Rough figures, taken from calculations and perturbed at random

Compound  System  Method  Result
bixbyite Y₂O₃  zirconium substituting for yttrium adjacent to zirconium substituting for yttrium  approximate HSE06 hybrid DFT  association energy (Fermi energy at mid-gap, energy released on pairing) -0.05 eV
2H-AlN  gallium substituting for aluminum adjacent to titanium substituting for aluminum  approximate HSE06 hybrid DFT  association energy ((Ga_{Al}–Ti_{Al})¹⁺ formed from Ga_{Al}⁰ + Ti_{Al}¹⁺, energy released on pairing) 0.42 eV